Estimates for ideal, clean interfaces

compound	functional	remark	work of separation [J/m²]
cubic LaPb3(100) on tetragonal AgYTe2(001)	ML-predicted r2SCAN+rVV10	this method failed a lab check: work of separation	0.88
cubic TiN(100) on monoclinic BaBiO3(111)	ML-predicted r2SCAN+rVV10	this method failed a lab check: work of separation	2.8
Pm-3m MgPd(110) on F-43m ZnTe(110)	ML-predicted r2SCAN+rVV10	this method failed a lab check: work of separation	1.07
Ni(001) on TaN(10−11) (ε-TaN structure)	ML-predicted r2SCAN+rVV10	this method has passed no lab check, and failed one on pairs that react	3.81
Pu2C3-type Y2C3(110) on orthorhombic perovskite SrRuO3(100)	ML-predicted r2SCAN+rVV10	-	3.26
Pnma LaYO3(110) on R-3c InF3(01-12)	ML-predicted r2SCAN+rVV10	-	1.81
Pd(111) on an Al-terminated 211 MAX-type V2AlC(0001) substrate	ML-predicted r2SCAN+rVV10	this method has passed no lab check, and failed one on pairs that react	4.93
cubic AlAs(111)A on rhombohedral Ba2NF(0001)	ML-predicted r2SCAN+rVV10	-	1.34
Pb(111) on a baryte-type BaSO4(100) substrate	ML-predicted r2SCAN+rVV10	this method failed a lab check: a work of adhesion's change between two substrates	0.37
I4/mmm Na2HgO2(001) on P63mc CdBr2(0001)	ML-predicted r2SCAN+rVV10	-	0.22
trigonal IrGe4(0001) on monoclinic V2O5(001)	ML-predicted r2SCAN+rVV10	this method failed a lab check: work of separation	1.11
β-MoTe2(001) on hexagonal TaSi2(0001)	ML-predicted r2SCAN+rVV10	-	1.1
cubic BaO(100) on tetragonal Zn3P2(001)	ML-predicted r2SCAN+rVV10	-	1.11
tetragonal SnO2(101) on chalcopyrite AgGaTe2(110)	ML-predicted r2SCAN+rVV10	-	0.73
Al3Sc(111) on an Al-terminated 211 MAX-type Ti2AlN(0001) substrate	ML-predicted r2SCAN+rVV10	this method has passed no lab check, and failed one on pairs that react	2.4
hexagonal BaAg5(11-21) on monoclinic ScAl3N4(010) [wurtzite (11-20)]	ML-predicted r2SCAN+rVV10	this method failed a lab check: work of separation	1.22
P21/c Ca3WO6(10-1) on P4/nmm BiOBr(001)	ML-predicted r2SCAN+rVV10	-	0.45
tetragonal AgLaOS(001) on tetragonal PdS(001)	ML-predicted r2SCAN+rVV10	-	1.52
Ccce AuSn4(001) on Pnma Co2Si(100)	ML-predicted r2SCAN+rVV10	-	3.08
F-43m GaAs(110) on Cmm2 V2MoO8(010)	ML-predicted r2SCAN+rVV10	-	0.92
B2 TbZn(100) on rhombohedral BaTiF6(11-20)	ML-predicted r2SCAN+rVV10	this method failed a lab check: work of separation	1.72
α-Al(110) on A15 W(100)	ML-predicted r2SCAN+rVV10	-	4.66
cubic ZnSe(110) on rhombohedral TlBiS2(10-14)	ML-predicted r2SCAN+rVV10	-	0.64
tetragonal Hf3Si2(100) on cubic YbHg(110)	ML-predicted r2SCAN+rVV10	-	2.26
cubic YPt3(111) on tetragonal CuAlSe2(103)	ML-predicted r2SCAN+rVV10	this method failed a lab check: work of separation	1.96
hexagonal LiPd(10-10) on cubic Co2MnSi(110)	ML-predicted r2SCAN+rVV10	-	3.77
orthorhombic LaRhO3(110) on orthorhombic Sr2Sn(100)	ML-predicted r2SCAN+rVV10	-	2.44
Pm-3m Cu3Au(111) on P63/mmc NbSe2(0001)	ML-predicted r2SCAN+rVV10	-	1.32
tetragonal Ta2Ni(211) on cubic PdCu3(110)	ML-predicted r2SCAN+rVV10	-	4.5
hexagonal SrAg5(0001) on hexagonal Nd(0001)	ML-predicted r2SCAN+rVV10	-	2.01
tetragonal TiAl3(101) on tetragonal Cu2ZnSiTe4(103)	ML-predicted r2SCAN+rVV10	this method failed a lab check: work of separation	1.95
cubic PrB6(111) on trigonal Ni2In3(10-10)	ML-predicted r2SCAN+rVV10	-	1.85